Estimates from a network trained on simulations for possibly hypothetical materials.

[ML-PBEsol with spin–orbit coupling] tantalum sulfide Ta2S3 [P21/m]: room-temperature resistivity = 131 uOhm cm
[ML-r²SCAN] Mg8Sc8TiPd7 [Pmma]: room-temperature resistivity = 65 uOhm cm
[ML-r²SCAN] barium ruthenium germanide Ba2RuGe2 [C2/m]: room-temperature resistivity = 130 uOhm cm
[ML-PBEsol] Re3Si [P42/n]: room-temperature resistivity = 161 uOhm cm
[ML-r²SCAN] HoYPt6 [P4/mmm]: room-temperature resistivity = 14.0 uOhm cm
[ML-PBEsol] intermetallic WMo4Al [C2/m]: room-temperature resistivity = 24.7 uOhm cm
[ML-r²SCAN] intermetallic Sc4Rh7Cu6 [Im-3m]: room-temperature resistivity = 29.3 uOhm cm
[ML-r²SCAN] intermetallic Rh4Au5 [I4/mmm]: room-temperature resistivity = 17.8 uOhm cm
[ML-PBEsol with spin–orbit coupling] silver bismuth selenide Ag3Bi40Se12 [Cmmm]: room-temperature resistivity = 126 uOhm cm
[ML-r²SCAN] dysprosium palladium silicide DyPd2Si2 [I4/mmm]: room-temperature resistivity = 14.4 uOhm cm
[ML-r²SCAN] NdNa3Sb4O12 [Im-3]: room-temperature resistivity = 27.5 uOhm cm
[ML-r²SCAN] AlZnCoNi [C2]: room-temperature resistivity = 8.1 uOhm cm
[ML-PBEsol with spin–orbit coupling] intermetallic BaCaZn3Ga5 [Ibam]: room-temperature resistivity = 26.1 uOhm cm
[ML-r²SCAN] intermetallic Pa2AgSc3 [Cmcm]: room-temperature resistivity = 112 uOhm cm
[ML-r²SCAN] InGe [P-3m1]: room-temperature resistivity = 40.8 uOhm cm
[ML-PBEsol] Ni45SnGe12Pt2 [P4/mmm]: room-temperature resistivity = 34.2 uOhm cm
[ML-r²SCAN] Zr2B2Sb [P63/mmc]: room-temperature resistivity = 18.3 uOhm cm
[ML-PBEsol with spin–orbit coupling] cobalt zinc germanide Co3ZnGe2 [P6/mmm]: room-temperature resistivity = 17.5 uOhm cm
[ML-PBEsol] chromium zirconium selenide Cr2ZrSe4 [C2/m]: room-temperature resistivity = 110 uOhm cm
[ML-r²SCAN] B4ZrN2 [Imma]: room-temperature resistivity = 16.0 uOhm cm
[ML-PBEsol with spin–orbit coupling] intermetallic ScZn [Pmn21]: room-temperature resistivity = 46.3 uOhm cm
[ML-PBEsol] Si3Sn2Os10Ru5 [P4/mmm]: room-temperature resistivity = 24.2 uOhm cm
[ML-r²SCAN] silver palladium tin selenide AgPdSnSe4 [Imma]: room-temperature resistivity = 97 uOhm cm
[ML-r²SCAN] Sr3GaSn2Pd7 [Imm2]: room-temperature resistivity = 36.6 uOhm cm
[ML-r²SCAN] manganese aluminum tin germanide Mn4AlSnGe [P4/nmm]: room-temperature resistivity = 53 uOhm cm
[ML-r²SCAN] hafnium zirconium nitride Hf3Zr8N12 [P-6m2]: room-temperature resistivity = 46.2 uOhm cm
[ML-r²SCAN] hafnium nitride Hf4N3 [R-3m]: room-temperature resistivity = 39.0 uOhm cm
[ML-r²SCAN] intermetallic YGaIn [P-62m]: room-temperature resistivity = 43.8 uOhm cm
[ML-PBEsol] Pd4Cu3In2 [C2/m]: room-temperature resistivity = 4.61 uOhm cm
[ML-r²SCAN] Nb2BC [P63/mmc]: room-temperature resistivity = 26.5 uOhm cm
[ML-r²SCAN] holmium scandium boride HoScB4 [P6/mmm]: room-temperature resistivity = 11.5 uOhm cm
[ML-r²SCAN] intermetallic YCd2 [Imma]: room-temperature resistivity = 31.1 uOhm cm